Estimates for ideal, clean interfaces

a film of aluminum(111) on Hf-terminated strontium hafnate (010) was studied in ML-predicted r2SCAN+rVV10 (remark: this method failed a lab check: a work of adhesion's change between two substrates), where its interfacial work of separation equals 1.2 J/m².
Within ML-predicted r2SCAN+rVV10, a film of perovskite gadolinium scandate (100) on orthorhombic Rb2PtS2(001) is found to have an interfacial work of separation of 0.3 J/m².
P4mm BaTiO3(210) on P42/mnm SnO2(100) was studied in ML-predicted r2SCAN+rVV10, where its interfacial work of separation equals 1.05 J/m².
Fd-3m HfW2(110) on Immm CsO(010) was studied in ML-predicted r2SCAN+rVV10 (remark: this method failed a lab check: work of separation), where its interfacial work of separation equals 2.15 J/m².
P42/mmc PtS(110) on Pna21 ZnSiN2(100) was studied in ML-predicted r2SCAN+rVV10, where its interfacial work of separation equals 1.96 J/m².
Within ML-predicted r2SCAN+rVV10, a film of rhombohedral lithium tantalate (11-20) on tetragonal calcium hydride chloride (001) is found to have an interfacial work of separation of 0.44 J/m².
Within ML-predicted r2SCAN+rVV10, a film of α-Ta(110) on orthorhombic silver thioarsenate (010) (remark: this method failed a lab check: work of separation) is found to have an interfacial work of separation of 3.51 J/m².
Within ML-predicted r2SCAN+rVV10, a film of tetragonal V3B2(110) on WC-type molybdenum phosphide (10-11) is found to have an interfacial work of separation of 4.88 J/m².